{"formula": "tetragonal NiPd₂", "sg": "P4₂/mnm", "case": "(110) surface plane", "xc": "an ML model of the study of adsorption in HSE06 (starting from r²SCAN's structures)", "adsorption energy of CO by HSE06 [eV]": -1.7}
{"formula": "Mn3Ga", "sg": "Pm-3m", "case": "(111) surface", "xc": "ML-BEEF-vdW, on RPBE's structures", "adsorption energy of O by BEEF-vdW [eV]": -1.2}
{"formula": "triclinic VZn₂ScO₆", "sg": "P1̄", "case": "(102) surface plane", "xc": "an ML model of the study of adsorption in HSE06+D4 (starting from r²SCAN's structures)", "adsorption energy of NH3 by HSE06+D4 [eV]": -1.4}
{"formula": "orthorhombic Ni₃Fe₁₃", "sg": "Amm2", "case": "(031) surface plane", "xc": "ML-RPBE", "adsorption energy of H by RPBE [eV]": -0.6}
{"formula": "orthorhombic NiTa₄H₅", "sg": "F222", "case": "(011) surface plane", "xc": "ML-RPBE", "adsorption energy of H by RPBE [eV]": -0.5}
{"formula": "tetragonal FeTi₂", "sg": "I4/mmm", "case": "(001) surface plane", "xc": "an ML model of the study of adsorption in HSE06 (starting from r²SCAN's structures)", "adsorption energy of S by HSE06 [eV]": -3.9}
{"formula": "Sc2SnSiN4", "sg": "Pmn21", "case": "(010) surface", "xc": "ML-RPBE", "adsorption energy of N by RPBE [eV]": 1.4}
{"formula": "tetragonal Hf₆FeCo₃PPt₂", "sg": "P4/mmm", "case": "(110) surface plane", "xc": "ML-RPBE", "adsorption energy of CH3 by RPBE [eV]": 0.2}
{"formula": "hexagonal InCuNd", "sg": "P6̄2m", "case": "(112̄1) surface plane", "xc": "ML-DFT (r2SCAN)", "adsorption energy of CH3 by r2SCAN [eV]": 0.1}
{"formula": "Fe5Ir8", "sg": "I-43m", "case": "(110) surface", "xc": "ML-RPBE", "adsorption energy of H by RPBE [eV]": -0.5}
{"formula": "trigonal PtTa₂S₆", "sg": "P3̄m1", "case": "(011̄2) surface plane", "xc": "ML-RPBE", "adsorption energy of C by RPBE [eV]": 3.7}
{"formula": "tetragonal copper manganite", "sg": "P4₁22", "case": "(001) surface plane", "xc": "ML-DFT (r2SCAN)", "adsorption energy of H2O by r2SCAN [eV]": -0.8}
{"formula": "hexagonal K₆Eu₄Ba₂I₃", "sg": "P6̄m2", "case": "(0001) surface plane", "xc": "ML-DFT (r2SCAN)", "adsorption energy of CO by r2SCAN [eV]": -1.0}
{"formula": "Mn2FeMg3", "sg": "I4/mmm", "case": "(001) surface", "xc": "ML-RPBE", "adsorption energy of OH by RPBE [eV]": -1.3}
{"formula": "Rh2(SiO3)3", "sg": "Pnma", "case": "(211) surface", "xc": "an ML model of the study of adsorption in HSE06+D4 (starting from r²SCAN's structures)", "adsorption energy of O by HSE06+D4 [eV]": 1.6}
{"formula": "B2Se5", "sg": "I4/m", "case": "(100) surface", "xc": "an ML model of the study of adsorption in HSE06+D4 (starting from r²SCAN+rVV10's structures)", "adsorption energy of CO by HSE06+D4 [eV]": -0.3}
{"formula": "hexagonal MgNiSr", "sg": "P6̄2m", "case": "(112̄1) surface plane", "xc": "an ML model of the study of adsorption in HSE06 (starting from r²SCAN's structures)", "adsorption energy of H by HSE06 [eV]": -0.8}
{"formula": "tetragonal YLa₄N₅", "sg": "I4", "case": "(100) surface plane", "xc": "an ML model of the study of adsorption in HSE06 (starting from r²SCAN's structures)", "adsorption energy of H by HSE06 [eV]": -0.6}
{"formula": "tetragonal Zn₉Ir₂Ru", "sg": "I4/mmm", "case": "(1112) surface plane", "xc": "an ML model of the study of adsorption in HSE06 (starting from r²SCAN's structures)", "adsorption energy of C by HSE06 [eV]": 2.9}
{"formula": "tetragonal Ga₈Si₃C₃", "sg": "I4̄", "case": "(121) surface plane", "xc": "an ML model of the study of adsorption in HSE06+D4 (starting from r²SCAN's structures)", "adsorption energy of COOH by HSE06+D4 [eV]": -1.5}
{"formula": "Y2Ho14Al7GaS8", "sg": "R-3m", "case": "(10-10) surface", "xc": "ML-RPBE", "adsorption energy of C by RPBE [eV]": 2.1}
{"formula": "hexagonal TaTiCN", "sg": "P6₃mc", "case": "(213̄0) surface plane", "xc": "ML-RPBE", "adsorption energy of H by RPBE [eV]": -0.8}
{"formula": "tetragonal Cd₄MgTe₅", "sg": "I4̄m2", "case": "(1110) surface plane", "xc": "ML-DFT (r2SCAN)", "adsorption energy of O by r2SCAN [eV]": 1.2}
{"formula": "monoclinic BaMg₉SiSn₄Pt₈", "sg": "P2₁/m", "case": "(100) surface plane", "xc": "an ML model of the study of adsorption in HSE06 (starting from r²SCAN's structures)", "adsorption energy of CO by HSE06 [eV]": -0.9}
{"formula": "tetragonal Au₂Co₆Nb₉Sr₂", "sg": "I4/mmm", "case": "(001) surface plane", "xc": "ML-RPBE", "adsorption energy of S by RPBE [eV]": -1.8}
{"formula": "monoclinic WAlAuO₆", "sg": "P2₁/c", "case": "(010) surface plane", "xc": "ML-RPBE", "adsorption energy of N by RPBE [eV]": 2.8}
{"formula": "orthorhombic Sn₂PdGd", "sg": "Pnma", "case": "(100) surface plane", "xc": "ML-RPBE", "adsorption energy of CO by RPBE [eV]": -0.7}
{"formula": "La6Sc6AlSiAg2", "sg": "P4mm", "case": "(001) surface", "xc": "ML-BEEF-vdW, on RPBE's structures", "adsorption energy of CO by BEEF-vdW [eV]": -2.4}
{"formula": "tetragonal ZnHf₂SiB", "sg": "I4mm", "case": "(107) surface plane", "xc": "ML-DFT (r2SCAN)", "adsorption energy of H by r2SCAN [eV]": -0.9}
{"formula": "CePo2", "sg": "P4/nmm", "case": "(110) surface", "xc": "ML-RPBE", "adsorption energy of H by RPBE [eV]": 0.2}
{"formula": "tetragonal HfZnP₂", "sg": "I4̄2d", "case": "(211) surface plane", "xc": "an ML model of the study of adsorption in HSE06 (starting from r²SCAN's structures)", "adsorption energy of O by HSE06 [eV]": -0.7}
{"formula": "ZnIn2SnN4", "sg": "Pmn21", "case": "(110) surface", "xc": "ML-DFT (r2SCAN)", "adsorption energy of NH3 by r2SCAN [eV]": -1.3}